Estimates from a network trained on simulations (not first-principles results):

Compound & Space group & System & Functional & Remark & Result \\
\hline
CoIr3Pt & Cmcm & - & ML-r2SCAN & - & predicted band gap with spin-orbit coupling 0.0 eV \\
AgInOSe & #9 & vacancy on the oxygen sublattice, at the allowed chemical potentials that minimize its formation energy & ML-r2SCAN+rVV10 with HSE06 band edges & further charges may be stable & formation energy with Fermi level at valence band top (charge +2) 0.7 eV \\